# Values estimated by a neural network for known or invented materials (not simulated directly)

Within ML-r2SCAN+rVV10 with HSE06 band edges, a Re(0001)/HfO$_{2}$(210) (polar orthorhombic hafnia type) stack is found to have an electron injection barrier of 2.53 eV.

Within ML-r2SCAN+D3, melt-quenched amorphous Se$_{0.45}$Te$_{0.31}$Sb$_{0.24}$ (remark: a learned potential made the glass) is found to have a formation energy per atom of -0.05 eV atom⁻¹.

CrNb$_{2}$SiO$_{10}$ in C2 (at 300 K) was studied in ML-DFT (r2SCAN), where its κ$_{L}$ (isotopically pure) equals 2.93 W/m·K.

the crystalline Ta$_{3}$RhN$_{4}$–a-ZrO$_{2}$ interface was studied in ML-DFT (r2SCAN) (remark: a learned potential made the glass; this method failed a lab check), where its effective work function equals 4.36 eV.

Within ML-hybrid DFT (HSE06), the VSiF$_{6}$ (11$\bar{2}$0) surface in R$\bar{3}$ (from the bulk band edges) is found to have an ionization potential of 6.51 eV.

a Rh(111)/TiSi$_{2}$(111) (C49 type) stack was studied in ML-r2SCAN+rVV10 (remark: this method failed a lab check), where its work of separation W$_{sep}$ equals 4.64 J m-2.

Within ML-DFT (r2SCAN), the (101) surface of CsAl2Se7S5 in C2/m is found to have an ionization potential of 5.12 eV.

Within ML-HSE06 + SOC, the interface of GaAs with In$_{x}$Ga$_{1-x}$P (x = 0.8125) on InP(001) (remark: this method failed a lab check) is found to have a valence band offset of GaAs with respect to In$_{0.8125}$Ga$_{0.1875}$P of 0.54 eV.

Within ML-hybrid DFT (HSE06), Lu3Tl3Hg3Se11S2 in Cmcm is found to have an estimated E$_{g}$ of 0.90 eV.

Within ML-DFT (r2SCAN), MnMgRaSe$_{3}$ in Cmcm (at 300 K) is found to have a κ$_{L}$ (isotopically pure) of 1.17 W/m·K.

The Te–Pt exchange defect in PtTe$_{8}$ in Fmmm (charge: 0) was studied in ML-DFT (r2SCAN), where its swap energy ΔE$_{swap}$ for two nearby atoms equals 0.79 eV.

Within ML-r2SCAN+U, the CuCaP$_{2}$O$_{7}$ (010) surface in P$\bar{1}$ (from the bulk band edges) is found to have an ionization potential of 7.30 eV.

the interface of InP with Al$_{x}$Ga$_{1-x}$N (x = 0.5) on GaN(0001) was studied in ML-HSE06 + SOC (remark: this method failed a lab check), where its valence band offset of InP with respect to Al$_{0.5}$Ga$_{0.5}$N equals 1.05 eV.

Within ML-r2SCAN+rVV10, amorphous Ti73Y14Mg13 oxynitride with 26% N (remark: a learned potential made the glass) is found to have an elastic modulus of 141 GPa.

Within ML-r2SCAN+U, Ti$_{2}$Cr$_{3}$La$_{3}$Pb$_{2}$O$_{15}$ in Cmmm is found to have a valence-band hole effective mass of 3.7 m_e.

Ag$_{4}$C$_{3}$ in P6$_{3}$/m was studied in ML-DFT (PBEsol), where its estimated E$_{g}$ equals 0.00 eV.